Machine-learned estimates follow: all values approximate what the named method would give, and none is a calculation or measurement. Some random noise has been added.

Note that the ML-HSE06 pair binding energy (neutral charge states, negative if unbound) for one P atom in place of a host O atom in the first coordination shell of an empty Sc lattice site in bixbyite Sc2O3 is 5.0 eV.
The short answer is that the ML-HSE06 attachment energy (one extra neutral interstitial joining a neutral cluster, positive if bound) for the Al interstitial held at a dopant-vacancy complex of composition Sb4V in Si is 3.1 eV.
The ML-r2SCAN+rVV10 value of the relaxed separation work for the Bi(0001)/Al-ended 211 MAX-type V2AlC(0001) stack with Mn at an areal density of 13.1 nm^-2 between the layers (remark: this method has passed no lab check, and failed one on pairs that react) is about 2.3 J/m².
Entry for the Au_Si substitutional defect adjacent to Sb occupying one Si site in SiGe: ML-HSE06 binding energy (neutral pair relative to its separate neutral parts, positive if bound) = 0.8 eV.
For the segregation energy (final minus initial energy as the dopant leaves the semiconductor interior for the best interface site) for P substituting for Si at an interface site in the Ni4B3 (relaxed from COD 1510942)/Si(001) stack (remark: an idealized interface), the ML-r2SCAN value is -0.8 eV.
Density functional theory with ML-r2SCAN puts the interfacial segregation energy for one B atom in place of a host Si atom at the buried interface of Ta5Si3-covered Si(111) (remark: an idealized interface) at -0.7 eV.
Evaluating the neutral complex binding energy for a complex of S on the Te sublattice and the N interstitial at nearest-neighbour separation in CdTe with ML-HSE06 gives about 0.5 eV.
The pair binding energy (energy of the isolated neutral defects minus that of the neutral pair) for a complex of interstitial Na and the Na interstitial at nearest-neighbour separation in WSe2 (P63/mmc), according to ML-HSE06, is 0.7 eV.
The value we adopt for the ML-HSE06 binding energy of As on the Sb sublattice as a nearest neighbour of substitutional N on the Sb site in zinc-blende GaSb (remark: all defects neutral) is 0.1 eV.
Note that the ML-r2SCAN relaxed work of separation (impurity left on the energetically preferred surface) for an interface holding 5.3e14 C atoms per square centimetre between In(101) and baddeleyite-type HfO2(-111) (remark: not checked against measurements) is 0.20 J/m2.
